| formula | space group | case | method | remark | trap level E_t − E_v (1+/0) [eV] |
|---|---|---|---|---|---|
| Bi2Te3 | Fmm2 | S_Te | ML-hybrid DFT (HSE06) | further charges may be stable | 0.01 |
| K2ZnSb(SH)S3 | P-1 | Cl on S's site | ML-hybrid DFT (HSE06) | further charges may be stable | 1.99 |
| Cs2Sb3AuSe3 | Pca21 | Zr on Se's site | ML-DD-RSH-CAM | further charges may be stable | 1.04 |
| Ag2CdSiTe4 | I-42m | P on Si's site | ML-r2SCAN+rVV10 with HSE06 band edges | further charges may be stable | 0.59 |